Machine-learning estimates, not calculations

estimated HSE06 run on antiferrodistortive SrTiO3, I_O-I_O pair finished: association energy for I_O(+1) + I_O(+1) → I_O–I_O(+2) = -0.14 eV